Estimates, from a fitted model

ML-estimated average volume per atom [Å³]:
SbBIF₃ is 21.2
K₂Dy₂La₂TeO₁₀ is 15.27
AgAsBaS₃ is 24.8
H4PC7OF is 10.86
Li₂O₅SiZr is 10.93
Eu2Se3O12 is 14.70
ZrBiS is 23.4
Ag₆Sn₂Se₇ is 25.5
TlTb0.7Dy0.3Se2 is 28.6
CrC₁₄NCl₇O₅ is 18.53
Li₀.₉₅K₀.₀₅NbO₃ is 10.76
Fm-3m ZrRh₂In is 16.65
KNa₃Si₁₂Sn₂O₃₀ is 13.04
Cs₂Cd₃Se₄ is 31.8
InSb₄Te₃.₅Se₃.₅ is 29.3
KH6C6IClO4 is 13.40
V₂GeBi₂O₁₀ is 13.13
LiH₆Hf₃BrN₂ is 11.19
B₀.₉Rh₀.₁P is 12.79
CuH₄SeS₅ is 16.04
LuMn₃Nb₃W₂₄ is 16.06
P21/c S2O5 is 15.69
Sr₃Ta₂P₃S₁₀ is 23.7
P21/c Ba5Ag6In2O11 is 17.81
Tl₂C₄O₂N₂K₂S is 20.0
Sr0.04Ba1.96Ce0.018DyNbO6.04 is 15.13
H₄As₂AuF₁₆ is 12.56
SrNi₂MoN₄ is 13.00
RbPrO₂ is 18.94
Pbca RbH₂SePO₃ is 16.00
C₃SH₅IAuN is 14.86
NaTbAs₂H₂CO₇ is 12.69